# ML estimates for possibly hypothetical materials (not calculations)

We ran an ML model of the study of a defect (r2SCAN+rVV10, against HSE06's band edges) on interstitial Al in GaTe (C2/m) (remark: further charges may be stable) and found that its defect's formation energy in mid-gap, under the growth that favours it is 2.22 eV. When a-Ge–Ti–Al–O (13.9 at.% Ge, 12.2 at.% Ti, 8.7 at.% Al and 65.2 at.% O) is calculated with ML-r2SCAN (remark: a learned potential made the glass), the static dielectric constant is 11.4.